Machine-learned estimates follow: all values approximate what the named method would give, and none is a calculation or measurement. Some random noise has been added.

The ML-estimated DFT-r2SCAN prediction for the work of separation after relaxation of In (101)/Ti-terminated Ti5Si3 (0001) (Mn5Si3 type) with 9.1 O atoms per square nanometre between film and substrate (remark: not checked against measurements) is about 0.4 J/m².
For Ge on In's site next to interstitial H in InGaZnO4 (P2/m, an ordered alloy), the ML-estimated DFT-HSE06 binding energy for neutral pair from neutral constituents (> 0 is attractive) is 0.4 eV.
With ML-estimated DFT-r2SCAN, the relaxed work of separation (cost per unit area of detaching the film, with the impurity on the more favourable face) for the Rh (001)/Ga2O3 (11-20) (corundum structure) interface after the addition of B at a dose of 6.5e14 cm^-2 (remark: not checked against measurements) is 1.30 J/m².
At the ML-estimated DFT-r2SCAN level, the relaxed separation energy per unit area for an interface holding 11.7 S atoms per square nanometre between Sb (0001) and TiSi2 (001) (C54 structure) (remark: not checked against measurements) is about 0.0 J/m².
Question: For the ruthenium-sodium pair (Ru<sub>Si</sub>–Na<sub>i</sub>) in silicon-I, what is the pair binding energy (positive if bound) for neutral pair from neutral constituents in ML-estimated DFT-HSE06? Answer: 1.3 eV.
Result for a monovacancy with three N and one Mg substituted in its first shell in diamond-cubic germanium (remark: all defects neutral), ML-estimated DFT-HSE06 level, total vacancy-dopant binding energy: 5.6 eV.
The entry for the Re (0001)/MoSi2 (001) (molybdenum disilicide type) interface with Cl at an areal density of 11.2 nm^-2 (remark: not checked against measurements) records the ML-estimated DFT-r2SCAN relaxed separation work (lower of the values for leaving the impurity on the film or on the substrate) as 0.6 J/m².
Checked the ML-estimated DFT-r2SCAN best-site segregation energy for substitutional S on the Si site placed at the Sc-on-SiGe (110) interface (remark: an idealized interface) and got -3.8 eV.
Q: What is the ML-estimated DFT-HSE06 association energy (energy released on pairing, with all species neutral) for the Ti_Mo substitutional defect as a nearest neighbour of an adsorbed Zn atom in single-layer MoSe2? A: 1.86 eV.
According to ML-estimated DFT-HSE06, the binding energy of the complex (neutral defects, positive = bound) for Al on Si's site next to interstitial Ta in zinc-blende SiGe (F-43m, an ordered alloy) equals 1.1 eV.
